compound  symmetry  system  functional  remark  result
FeCrO3  #148  -  ML-r2SCAN  -  high-frequency dielectric constant ε∞ 7.04
amorphous SbTeS (atomic ratio Sb:Te:S = 34:30:36)  -  -  ML-r2SCAN+rVV10  a learned potential made the glass  formation energy per atom -0.10 eV per atom
Mg4Al6O13  #217  Mg vacancy (V_Mg) diffusion, ion charge: 2, path: the easiest  ML-r2SCAN on a learned potential's paths  -  migration barrier Em 1.63 eV
LaPd2Au  Pmma  -  ML-r2SCAN  -  bulk modulus 108 GPa
Sr4Se3S  #166  (0001) face  ML-r2SCAN+rVV10  -  VBM depth below vacuum 5.26 eV
Hf2SnC  I4/mcm  -  ML-r2SCAN  -  bulk resistivity at room temperature 23.0 uOhm cm
GST124(0001) [R-3m]/copper indium sulfide (101) [I-42d] heterointerface  -  -  ML-r2SCAN+rVV10 with HSE06 band edges  -  valence band discontinuity ΔEv (positive if higher in GeSb2Te4) 0.65 eV
TaCoTe3 bilayer  -  -  ML-r2SCAN+rVV10  this method failed a lab check  work of separation W_sep 0.339 J/m^2